Surrogate-model predictions

At the estimated r2SCAN+rVV10 level, a trigonal Ni$_{2}$In$_{3}$(0001)/rhombohedral aluminum carbide (0001) stack (remark: this method failed a lab check: work of separation) shows a work of separation per unit area of 0.83 J m-2.
At the estimated r2SCAN+rVV10 level, an orthorhombic Ru$_{2}$Si(001)/trigonal SrZn$_{2}$As$_{2}$(10$\bar{1}$1) stack (remark: this method failed a lab check: work of separation) shows a work of separation per unit area of 1.72 J m-2.
At the estimated r2SCAN+rVV10 level, P63mc CdS(11-20) on I4/mmm Na2HgO2(110) shows a work of separation per unit area of 0.46 J m-2.
According to estimated r2SCAN+rVV10, Pm-3n Mo3Ga(110) on Pbam Ru5Si3(110) has a work of separation per unit area of 5.39 J m-2.
At the estimated r2SCAN+rVV10 level, I4/mcm Fe2B(211) on Pm-3m Fe4N(100) shows a work of separation per unit area of 5.09 J m-2.
At the estimated r2SCAN+rVV10 level, a matlockite-type lead fluorobromide (001)/rhombohedral bismuth selenide (0001) stack shows a work of separation per unit area of 0.18 J m-2.
At the estimated r2SCAN+rVV10 level, an orthorhombic AuSn$_{4}$(001)/rhombohedral yttrium oxyfluoride (01$\bar{1}$2) stack (remark: this method failed a lab check: work of separation) shows a work of separation per unit area of 0.5 J m-2.
At the estimated r2SCAN+rVV10 level, P63/mmc Lu(10-11) on P63/mmc NiAs(10-11) shows a work of separation per unit area of 3.87 J m-2.
According to estimated r2SCAN+rVV10, a trigonal lanthanum oxyselenide (0001)/P-AuBr(001) stack has a work of separation per unit area of 0.26 J m-2.
At the estimated r2SCAN+rVV10 level, a hexagonal Nb$_{3}$S$_{4}$(11$\bar{2}$0)/fluorite-type nickel disilicide (111) stack shows a work of separation per unit area of 0.98 J m-2.
According to estimated r2SCAN+rVV10, P63/mmc WSe2(0001) on I4/mmm Rb2HgO2(001) has a work of separation per unit area of 0.24 J m-2.
According to estimated r2SCAN+rVV10, a rhombohedral Ga$_{3}$PO$_{7}$(11$\bar{2}$0)/tetragonal Rb$_{2}$CaH$_{4}$(001) stack has a work of separation per unit area of 1.38 J m-2.
According to estimated r2SCAN+rVV10, an orthorhombic ZrPtGe(001)/monoclinic magnesium metagermanate (11$\bar{1}$) stack (remark: this method failed a lab check: work of separation) has a work of separation per unit area of 1.92 J m-2.
According to estimated r2SCAN+rVV10, a tetragonal molybdenum dioxide (100)/oP$_{10}$-CrB$_{4}$(001) stack has a work of separation per unit area of 2.89 J m-2.
At the estimated r2SCAN+rVV10 level, Fm-3m Pt(100) on P4/mmm K2PdCl4(111) (remark: this method failed a lab check: work of separation) shows a work of separation per unit area of 0.93 J m-2.
At the estimated r2SCAN+rVV10 level, V(110) on Si3N4(10−10) (β-silicon nitride structure) (remark: this method failed its lab check) shows an interface separation energy of 3.71 J m-2.
At the estimated r2SCAN+rVV10 level, Ce(001) on Al-ended Nb2AlC(0001) (211 MAX structure) (remark: this method has passed no lab check, and failed one on pairs that react) shows an interface separation energy of 2.66 J m-2.
At the estimated r2SCAN+rVV10 level, a C15 ZrW$_{2}$(110)/β-Ta$_{2}$N(10$\bar{1}$0) stack shows a work of separation per unit area of 4.79 J m-2.
At the estimated r2SCAN+rVV10 level, a NaTl-type LiGa(110)/trigonal BaMg$_{2}$Bi$_{2}$(0001) stack (remark: this method failed a lab check: work of separation) shows a work of separation per unit area of 0.9 J m-2.
According to estimated r2SCAN+rVV10, P63mc MoN(10-10) on P4/nmm LaOF(100) (remark: this method failed a lab check: work of separation) has a work of separation per unit area of 1.14 J m-2.
According to estimated r2SCAN+rVV10, a hexagonal SrPd$_{5}$(11$\bar{2}$1)/orthorhombic yttrium orthoaluminate (110) stack (remark: this method failed a lab check: work of separation) has a work of separation per unit area of 1.32 J m-2.
At the estimated r2SCAN+rVV10 level, a cementite-type Cr$_{3}$C(010)/hexagonal LaCu$_{2}$(0001) stack shows a work of separation per unit area of 4.1 J m-2.
According to estimated r2SCAN+rVV10, a tetragonal V$_{3}$B$_{2}$(110)/trigonal dititanium oxide (01$\bar{1}$1) stack has a work of separation per unit area of 4.6 J m-2.
At the estimated r2SCAN+rVV10 level, Pnma Ni2Ge(100) on P63/mcm Hf5Ge3(0001) shows a work of separation per unit area of 3.93 J m-2.
At the estimated r2SCAN+rVV10 level, a cubic Pd$_{3}$Sn(111)/cubic yttrium monoselenide (100) stack shows a work of separation per unit area of 1.93 J m-2.
According to estimated r2SCAN+rVV10, Fm-3m ZrN(100) on Fm-3m Co2MnGe(110) has a work of separation per unit area of 2.75 J m-2.
According to estimated r2SCAN+rVV10, a hexagonal titanium diboride (10$\bar{1}$1)/tetragonal tellurium dioxide (101) stack (remark: this method failed a lab check: work of separation) has a work of separation per unit area of 1.79 J m-2.
At the estimated r2SCAN+rVV10 level, a tetragonal Nb$_{3}$Si$_{2}$(100)/monoclinic niobium diarsenide (10$\bar{1}$) stack shows a work of separation per unit area of 2.53 J m-2.
At the estimated r2SCAN+rVV10 level, a hexagonal manganese arsenide (10$\bar{1}$1)/rhombohedral barium hexafluorostannate (11$\bar{2}$0) stack (remark: this method failed a lab check: work of separation) shows a work of separation per unit area of 0.6 J m-2.
According to estimated r2SCAN+rVV10, a tetragonal Ga$_{2}$AsP(100) [zincblende (110)]/cubic gallium phosphide (110) stack has a work of separation per unit area of 2.11 J m-2.
According to estimated r2SCAN+rVV10, a cubic potassium manganese fluoride (111)/orthorhombic Sr$_{2}$PdO$_{3}$(001) stack has a work of separation per unit area of 0.7 J m-2.
At the estimated r2SCAN+rVV10 level, a cubic TiRu(110)/cubic iron monosilicide (100) stack (remark: this method failed a lab check: work of separation) shows a work of separation per unit area of 4.93 J m-2.